Within ML-r²SCAN+rVV10 with HSE06 band edges, Pm-3m SmRh(111) on F-43m ScAuSn(110) (remark: this method failed a lab check; 4f levels left out) is found to have an electron barrier of 0.33 eV.
Pnma Cr3C2(001) on Pnma SnS(100) was studied in ML-r²SCAN+rVV10 with HSE06 band edges (remark: this method failed a lab check), where its electron barrier equals 0.20 eV.
Within ML-r²SCAN+rVV10 with HSE06 band edges, R-3m PtCoO2(0001) on R-3c InF3(01-12), fit 2 (remark: this method failed a lab check) is found to have an electron barrier of 1.19 eV.
Pm-3m MgPd(110) on P3121 Te(10-10) was studied in ML-r²SCAN+rVV10 with HSE06 band edges (remark: this method failed a lab check), where its electron barrier equals 0.26 eV.
Within ML-r²SCAN+rVV10 with HSE06 band edges, Fm-3m ScSe(100) on I4mm Pb2ZrTiO6(110) [perovskite (100)] (remark: this method failed a lab check) is found to have an electron barrier of 0.14 eV.
Within ML-r²SCAN+rVV10 with HSE06 band edges, Fm-3m Rh(100) on R-3m KScO2(01-12) (remark: this method failed a lab check) is found to have an electron barrier of 2.57 eV.
Within ML-r²SCAN+rVV10 with HSE06 band edges, P63/mmc Zr(10-10) on Fm-3m Cs2ZrCl6(111) (remark: this method failed a lab check) is found to have an electron barrier of 0.40 eV.
Within ML-r²SCAN+rVV10 with HSE06 band edges, I41md NbAs(001) on P42/mnm MgF2(100) (remark: this method failed a lab check) is found to have an electron barrier of 2.41 eV.
Pm-3m ThTe(110) on P-3m1 La2O3(0001) was studied in ML-r²SCAN+rVV10 with HSE06 band edges (remark: this method failed a lab check), where its electron barrier equals 0.87 eV.
Within ML-r²SCAN+rVV10 with HSE06 band edges, Pnma TiB(210) on F-43m BAs(110), fit 2 (remark: this method failed a lab check) is found to have an electron barrier of 1.19 eV.
Fm-3m Au(100) on F-43m ScPdSb(100) was studied in ML-r²SCAN+rVV10 with HSE06 band edges (remark: this method failed a lab check), where its electron barrier equals 0.46 eV.
Within ML-r²SCAN+rVV10 with HSE06 band edges, Fm-3m Au(111) on R-3m MgAl2Se4(0001) (remark: this method failed a lab check) is found to have an electron barrier of 0.90 eV.